Estimated by a model fitted to DFT

Compound & Case & Theory & Kinetic barrier to long-range diffusion [eV] \\
\hline
HfO2 & interstitial I atom with charge +1, polar orthorhombic & ML-estimated r2SCAN & 1.2 \\